Properties predicted by machine learning for real and hypothetical materials.

With ML-r2SCAN, we obtain for ordered Zn0.5Mg0.5S (space group R3m) an average electron effective mass of 0.234 m_e.
With ML-r2SCAN, we obtain for Na2Li6SbTe3O20 (space group P1) an average electron effective mass of 12.8 m_e.
With ML-r²SCAN+rVV10, we obtain for Rb4YPu3S8 (space group R-3m) an average electron effective mass of 14.4 m_e.
Calculations on Cs2S(MnO3)2 (space group C2/m) with ML-r2SCAN yield an average electron effective mass of 2.15 m_e.
With ML-r2SCAN, we obtain for Bi8VSb7O32 (space group P-1) an average electron effective mass of 4.2 m_e.
With ML-r²SCAN+rVV10, we obtain for FrY(SeO4)2 (space group P-3) an average electron effective mass of 0.63 m_e.
With ML-r²SCAN+rVV10, we obtain for Sm3In2CuSiS9 (space group P21) an average electron effective mass of 0.91 m_e.
Calculations on BaAu2F12 (space group P-43m) with ML-r2SCAN yield an average electron effective mass of 3.3 m_e.
Calculations on Rb4AuOBr (space group I4mm) with ML-r²SCAN+rVV10 yield an average electron effective mass of 0.51 m_e.
With ML-r²SCAN+U, we obtain for Li2Mn(AsO4)(CO3) (space group P21/m) an average electron effective mass of 2.15 m_e.
Calculations on Ba4Li2Ta2Cr3O16 (space group C2/c) with ML-r2SCAN yield an average electron effective mass of 6.8 m_e.
With ML-r²SCAN+rVV10, we obtain for AgPuCl6 (space group P-31m) an average electron effective mass of 9.3 m_e.
Calculations on K2PbTe2 (space group P21/c) with ML-r²SCAN+rVV10 yield an average electron effective mass of 0.68 m_e.
Calculations on Na6PBr6Cl5 (space group C2/m) with ML-r²SCAN+rVV10 yield an average electron effective mass of 1.23 m_e.
Calculations on TlPbYBr6 (space group P-31c) with ML-r²SCAN+rVV10 yield an average electron effective mass of 1.63 m_e.
Calculations on Ba3GeSe5 (space group Pnma) with ML-r²SCAN+rVV10 yield an average electron effective mass of 0.94 m_e.
With ML-r2SCAN, we obtain for SiGe2O6 (space group Pbca) an average electron effective mass of 0.43 m_e.
Calculations on Zn2MnHfO6 (space group Fm-3m) with ML-r²SCAN+U yield an average electron effective mass of 1.24 m_e.
Calculations on antimony telluroiodide (SbTeI) (space group C2/m) with ML-r²SCAN+rVV10 yield an average electron effective mass of 0.267 m_e.
With ML-r²SCAN+rVV10, we obtain for SrH20C23N6O9 (space group C2) an average electron effective mass of 10.1 m_e.
With ML-r²SCAN+U, we obtain for SrCoTi2O6 (space group P-3) an average electron effective mass of 7.0 m_e.
With ML-r²SCAN+rVV10, we obtain for C14H4N4O2S2 (space group Cc) an average electron effective mass of 4.7 m_e.
Calculations on C5H3NO3S (space group Pna21) with ML-r2SCAN yield an average electron effective mass of 6.3 m_e.
Calculations on RbVO(SO4)2 (space group P212121) with ML-r2SCAN yield an average electron effective mass of 4.0 m_e.
With ML-r²SCAN+rVV10, we obtain for Rb2LiScP2 (space group Ibam) an average electron effective mass of 1.25 m_e.
With ML-r²SCAN+rVV10, we obtain for AlZn2GaHg2Te5 (space group I41/amd) an average electron effective mass of 0.244 m_e.
With ML-r²SCAN+U, we obtain for Na8VFe2IrO10 (space group P21) an average electron effective mass of 15.9 m_e.
With ML-r2SCAN, we obtain for Cs2In4Te7 (space group P-31m) an average electron effective mass of 0.28 m_e.
Calculations on GeSb4Te2SeS4 (space group Cc) with ML-r²SCAN+rVV10 yield an average electron effective mass of 0.32 m_e.
With ML-r²SCAN+rVV10, we obtain for Na3Sr3LiP4 (space group Immm) an average electron effective mass of 0.60 m_e.
With ML-r²SCAN+rVV10, we obtain for Tl2Ca3I8 (space group C2/m) an average electron effective mass of 0.88 m_e.
With ML-r2SCAN, we obtain for ordered Zr0.875Ti0.125OSe (space group R3) an average electron effective mass of 3.1 m_e.